## rhombohedral Ca₂ZrBe₂Cu₂Pd₁₅ (R3̄m, no. 166), one copper and one palladium atom with their lattice sites swapped, charge: 0
ML-r²SCAN results
total energy change on exchanging the positions of two nearby atoms: -0.1 eV

## tetragonal ScRu₂Al₂ (P4/mbm, no. 127), one ruthenium and one scandium atom with their lattice sites swapped, charge: 0
ML-r²SCAN results
total energy change on exchanging the positions of two nearby atoms: 2.6 eV

## MnMo2F12 (P-1), Mo and Mn on each other's sites, charge: 0
ML-r2SCAN+U results
total energy change on exchanging the positions of two nearby atoms: 1.5 eV

## hexagonal YNi₂ (P6/mmm, no. 191), one nickel and one yttrium atom with their lattice sites swapped, charge: 0
ML-r²SCAN results
total energy change on exchanging the positions of two nearby atoms: 4.7 eV

## tetragonal GeV₄Se₈ (I4̄m2, no. 119), one germanium and one vanadium atom with their lattice sites swapped, charge: 0
ML-r²SCAN results
total energy change on exchanging the positions of two nearby atoms: 1.2 eV

## monoclinic Dy₂Er₃S₇ (C2/m, no. 12), one erbium and one dysprosium atom with their lattice sites swapped, charge: 0
ML-r2SCAN+rVV10 results
total energy change on exchanging the positions of two nearby atoms: -0.1 eV

## cubic Mn₂Zn₁₁ (I4̄3m, no. 217), one manganese and one zinc atom with their lattice sites swapped, charge: 0
ML-r²SCAN results
total energy change on exchanging the positions of two nearby atoms: 0.2 eV

## monoclinic Nb₂Se₃ (C2/m, no. 12), one niobium and one selenium atom with their lattice sites swapped, charge: 0
ML-r2SCAN+rVV10 results
total energy change on exchanging the positions of two nearby atoms: 6.0 eV

## hexagonal AgNbSe₂ (P6₃/mmc, no. 194), one niobium and one silver atom with their lattice sites swapped, charge: 0
ML-r²SCAN results
total energy change on exchanging the positions of two nearby atoms: 4.6 eV

## tetragonal Sr₃Sc₂O₆ (I4/mmm, no. 139), one scandium and one strontium atom with their lattice sites swapped, charge: 0
ML-r²SCAN results
total energy change on exchanging the positions of two nearby atoms: 2.3 eV

## TiRuRh2 (P4/mmm), Rh and Ti on each other's sites, charge: 0
ML-r²SCAN results
total energy change on exchanging the positions of two nearby atoms: 1.1 eV

## cubic Sc₄RhIn (F4̄3m, no. 216), one rhodium and one indium atom with their lattice sites swapped, charge: 0
ML-r²SCAN results
total energy change on exchanging the positions of two nearby atoms: 1.3 eV

## tetragonal YbMnO₄ (I4₁/amd, no. 141), one ytterbium and one manganese atom with their lattice sites swapped, charge: 0
ML-r2SCAN+U results
total energy change on exchanging the positions of two nearby atoms: 4.0 eV

## Na2B2Se7 (C2/c), Na and B on each other's sites, charge: 0
ML-r2SCAN+rVV10 results
total energy change on exchanging the positions of two nearby atoms: 2.4 eV

## hexagonal SrAl₂As₂ (P6₃/mmc, no. 194), one aluminum and one arsenic atom with their lattice sites swapped, charge: 0
ML-r²SCAN results
total energy change on exchanging the positions of two nearby atoms: 3.7 eV

## trigonal MgHfSe₃ (P3̄1m, no. 162), one magnesium and one hafnium atom with their lattice sites swapped, charge: 0
ML-r²SCAN results
total energy change on exchanging the positions of two nearby atoms: 0.8 eV

## tetragonal Ga₁₃Ag₆Pt₁₃ (P4/mbm, no. 127), one platinum and one silver atom with their lattice sites swapped, charge: 0
ML-r²SCAN results
total energy change on exchanging the positions of two nearby atoms: 0.5 eV

## orthorhombic ordered Mg₀.₅Zn₀.₅O (Pmmn, no. 59), one zinc and one magnesium atom with their lattice sites swapped, charge: 0
ML-r²SCAN results
total energy change on exchanging the positions of two nearby atoms: 0.1 eV

## GdFe3 (R-3m), Fe and Gd on each other's sites, charge: 0
ML-r²SCAN results
total energy change on exchanging the positions of two nearby atoms: 2.6 eV

## cubic Sc₃OS₃ (I4₁32, no. 214), one sulfur and one oxygen atom with their lattice sites swapped, charge: 0
ML-r²SCAN results
total energy change on exchanging the positions of two nearby atoms: 2.5 eV

## monoclinic MgAu₆Ge₂ (C2/m, no. 12), one gold and one magnesium atom with their lattice sites swapped, charge: 0
ML-r²SCAN results
total energy change on exchanging the positions of two nearby atoms: 0.3 eV

## tetragonal Zr₉S₂ (I4₁/amd, no. 141), one sulfur and one zirconium atom with their lattice sites swapped, charge: 0
ML-r²SCAN results
total energy change on exchanging the positions of two nearby atoms: 2.4 eV

## cubic barium monogermanide (Pm3̄m, no. 221), one germanium and one barium atom with their lattice sites swapped, charge: 0
ML-r²SCAN results
total energy change on exchanging the positions of two nearby atoms: 3.9 eV

## hexagonal Nb₂SnB (P6₃/mmc, no. 194), one tin and one niobium atom with their lattice sites swapped, charge: 0
ML-r²SCAN results
total energy change on exchanging the positions of two nearby atoms: 4.1 eV

## orthorhombic Fe₅Sc₃ (Pbam, no. 55), one scandium and one iron atom with their lattice sites swapped, charge: 0
ML-r²SCAN results
total energy change on exchanging the positions of two nearby atoms: 1.2 eV

## CdGa4As4S (R3m), Ga and Cd on each other's sites, charge: 0
ML-r²SCAN results
total energy change on exchanging the positions of two nearby atoms: 0.4 eV

## tetragonal BaNi₂N₂ (I4/mcm, no. 140), one barium and one nitrogen atom with their lattice sites swapped, charge: 0
ML-r²SCAN results
total energy change on exchanging the positions of two nearby atoms: 6.9 eV

## Y3PdPt2Sn3 (P-62m), Sn and Pt on each other's sites, charge: 0
ML-r²SCAN results
total energy change on exchanging the positions of two nearby atoms: 1.8 eV

## monoclinic Nb₂O₃(CO₃)₂ (C2/m, no. 12), one carbon and one niobium atom with their lattice sites swapped, charge: 0
ML-r²SCAN results
total energy change on exchanging the positions of two nearby atoms: 3.6 eV

## cubic BeAg₂In (Fm3̄m, no. 225), one indium and one beryllium atom with their lattice sites swapped, charge: 0
ML-r²SCAN results
total energy change on exchanging the positions of two nearby atoms: 0.2 eV

## Hf7ZrSi8 (Cc), Si and Hf on each other's sites, charge: 0
ML-r²SCAN results
total energy change on exchanging the positions of two nearby atoms: 4.7 eV

## SnGeS2 (P21/c), Sn and Ge on each other's sites, charge: 0
ML-r²SCAN results
total energy change on exchanging the positions of two nearby atoms: 0.3 eV